Machine-learning estimates, not calculations

Calculations on Sb migration by the interstitial mechanism in YF3 in Pnma (orthorhombic, charge +5) with ML-predicted r2SCAN yield a long-range migration barrier of 2.36 eV. With ML-predicted r2SCAN, we obtain for F_As bound to a nearest-neighbour As vacancy in charge state +3 in InGaAs2 (ordered zinc-blende) a migration barrier of 2.2 eV. With estimated r2SCAN, we obtain for interstitial Sb atoms [+5] in AlN in P63mc (wurtzite) an energy barrier for diffusion (excluding formation) of 3.2 eV. Calculations on diffusing Si interstitials with charge +2 in YOF (rhombohedral) with ML-estimated HSE06 yield a migration barrier of 1.65 eV. With ML-predicted r2SCAN, we obtain for Au_i [+1] in Ge in Fd-3m (diamond-cubic) an activation energy for migration of 0.2 eV. With ML-r2SCAN, we obtain for the +1 state of vacancy-mediated F_Si (V_Si partner) in 3C-SiC a migration barrier of 6.98 eV. With ML-predicted HSE06, we obtain for the +3 state of In on interstitial sites in tetragonal ZrO2 a migration barrier of 2.1 eV. Calculations on the +1 state of Si(i) in zinc-blende CdTe with ML-r2SCAN yield an energy barrier for diffusion (excluding formation) of 0.68 eV. Calculations on the Nb_Au–V_Au complex in Au (fcc) with estimated r2SCAN yield a long-range migration barrier of 0.91 eV. Calculations on In_int^+3 in WS2 (bulk 2H) with ML-predicted r2SCAN yield a migration barrier of 1.34 eV. Calculations on interstitial Ge atoms [+2] in zinc-blende ZnTe with ML-estimated r2SCAN yield a migration barrier of 0.86 eV. With surrogate r2SCAN, we obtain for Se on interstitial sites in the 0 charge state in HfO2 (monoclinic) an energy barrier for diffusion (excluding formation) of 1.99 eV.